About these data: all values are estimated by a machine-learned model of the named method and are neither calculated nor measured. Some random noise has been added.

System: Ta-terminated TaB2(0001) covered first with 9.1 atoms/nm² of N and then with Pb(001) (remark: not checked against measurements); functional: ML-estimated r2SCAN; relaxed work of separation: about 0.63 J m⁻².
In the ML-estimated HSE06 description of the Pd_i defect bound to the CV complex in α-germanium (remark: all defects neutral), the incremental interstitial binding energy is 3.37 eV.
If ML-estimated HSE06 is used for the Au_La-Hf_Al complex in rhombohedral LaAlO3, the resulting binding energy (positive if they attract) (between neutral defects) is 4.18 eV.
The entry for the TiN(001)/Al-terminated V2AlC(0001) stack with Cl impurities at 1.0e15 cm⁻² between the layers (remark: this method has passed no lab check, and failed one on pairs that react) records the ML-estimated r²SCAN+rVV10 work of separation after relaxation as about 1.01 J m⁻².
Method: ML-estimated HSE06; property: binding energy (positive if they attract) (between neutral defects); structure: a complex of an interstitial Hf atom and an Ag substitutional on Ge in zinc blende Si0.5Ge0.5 (F-43m, No. 216, an ordered alloy); value: about 2.2 eV.
Evaluating the binding energy (energy released when two neutral defects form a neutral pair) for a pair of adjacent defects in single-layer MoS2 comprising Ta substituting for Mo and the C-on-Mo substitution with ML-estimated HSE06 gives 0.5 eV.
